# Estimates from a network trained on simulations for known or invented materials

With ML-r²SCAN+rVV10 with HSE06 band edges, we obtain for Ga₂AsP(001) (P4̄m2) [zincblende (100)] covered by ZnSiO₃(110) (C2/c) a valence offset (film less substrate) of -3.5 eV.
With ML-r²SCAN+rVV10 with HSE06 band edges, we obtain for CdSnP₂(110) (I4̄2d) covered by GaN(112̄0) (P6₃mc) a valence offset (film less substrate) of -1.1 eV.
With ML-r²SCAN+rVV10 with HSE06 band edges, we obtain for RbO(011) (Immm) covered by Ba₃SiO₅(110) (I4/mcm), coincidence cell 3 a valence offset (film less substrate) of -0.8 eV.
With ML-r²SCAN+rVV10 with HSE06 band edges, we obtain for Si(111) (Fd3̄m) covered by SiC₂N₄(111) (Pn3̄m) a valence offset (film less substrate) of -2.2 eV.
With ML-r²SCAN+rVV10 with HSE06 band edges, we obtain for R-3m RbHoO2(10-14) on P-3m1 HfS2(0001) (remark: 4f levels left out) a valence offset (film less substrate) of 0.7 eV.
Calculations on PtP₂(100) (Pa3̄) covered by Sr₂GeSe₄(010) (Ama2) with ML-r²SCAN+rVV10 with HSE06 band edges yield a valence offset (film less substrate) of -0.8 eV.
Calculations on NaTmS₂(0001) (R3̄m) covered by K₃OI(100) (Pm3̄m) with ML-r²SCAN+rVV10 with HSE06 band edges (remark: 4f levels left out) yield a valence offset (film less substrate) of 1.0 eV.
With ML-r²SCAN+rVV10 with HSE06 band edges, we obtain for CTe(110) (Fm3̄m) covered by Bi₂Te₂S(0001) (R3̄m) a valence offset (film less substrate) of -0.3 eV.
With ML-r²SCAN+rVV10 with HSE06 band edges, we obtain for Ag₂O₃(110) (Fdd2) covered by Al₂O₃(011̄2) (R3̄c) a valence offset (film less substrate) of -0.7 eV.
Calculations on CdAs₂(110) (I4₁22) covered by InF₃(011̄2) (R3̄c) with ML-r²SCAN+rVV10 with HSE06 band edges yield a valence offset (film less substrate) of -5.4 eV.
Calculations on Sr₄P₂O(001) (I4/mmm) covered by BaNiF₆(101̄0) (R3̄m) with ML-r²SCAN+rVV10 with HSE06 band edges yield a valence offset (film less substrate) of -3.3 eV.
With ML-r²SCAN+rVV10 with HSE06 band edges, we obtain for YCuO₂(112̄0) (P6₃/mmc) covered by Sc₂O₃(110) (Ia3̄) a valence offset (film less substrate) of -1.6 eV.
Calculations on R-3c Al2O3(01-12) on P4/nmm TmOI(001) with ML-r²SCAN+rVV10 with HSE06 band edges (remark: 4f levels left out) yield a valence offset (film less substrate) of -1.2 eV.
Calculations on SrTiO₃(110) (Pm3̄m) covered by Mg₃BN₃(101̄2) (P6₃/mmc) with ML-r²SCAN+rVV10 with HSE06 band edges yield a valence offset (film less substrate) of 1.6 eV.
With ML-r²SCAN+rVV10 with HSE06 band edges, we obtain for BaSnO₃(100) (Pm3̄m) covered by MgSc₂S₄(100) (Fd3̄m), coincidence cell 2 a valence offset (film less substrate) of 1.4 eV.
Calculations on RbDyS₂(0001) (R3̄m) covered by MgTe(101̄0) (P6₃mc) with ML-r²SCAN+rVV10 with HSE06 band edges (remark: 4f levels left out) yield a valence offset (film less substrate) of -2.7 eV.
Calculations on I41/a SrWO4(101) on Pca21 HfO2(100) with ML-r²SCAN+rVV10 with HSE06 band edges yield a valence offset (film less substrate) of 0.1 eV.
With ML-r²SCAN+rVV10 with HSE06 band edges, we obtain for ZnO(101̄0) (P6₃mc) covered by RbF(100) (Fm3̄m) a valence offset (film less substrate) of -2.8 eV.
With ML-r²SCAN+rVV10 with HSE06 band edges, we obtain for Bi₂Se₃(0001) (R3̄m) covered by BaSe(100) (Fm3̄m) a valence offset (film less substrate) of 0.6 eV.
With ML-r²SCAN+rVV10 with HSE06 band edges, we obtain for NaTlO₂(101̄1) (R3̄m) covered by HfSiO₄(100) (I4₁/amd) a valence offset (film less substrate) of -0.9 eV.
Calculations on ZnGeN₂(100) (Pna2₁) covered by As₂Te₃(201) (C2/m) with ML-r²SCAN+rVV10 with HSE06 band edges yield a valence offset (film less substrate) of 1.3 eV.
With ML-r²SCAN+rVV10 with HSE06 band edges, we obtain for ZnSe(110) (F4̄3m) covered by LaOF(100) (P4/nmm) a valence offset (film less substrate) of -2.3 eV.
Calculations on PbSe(100) (Fm3̄m) covered by Ba₂ZrO₄(001) (I4/mmm), coincidence cell 3 with ML-r²SCAN+rVV10 with HSE06 band edges yield a valence offset (film less substrate) of -2.2 eV.
With ML-r²SCAN+rVV10 with HSE06 band edges, we obtain for InSiTe₃(0001) (P3̄1m) covered by SrCaGe(100) (Pnma) a valence offset (film less substrate) of 0.6 eV.